Surrogate-model predictions for real and hypothetical materials:

With ML-r2SCAN+D3, we obtain for amorphous S0.51Sb0.29Ge0.2 (remark: a learned potential made the glass) an estimated gap without tail states of 1.58 eV.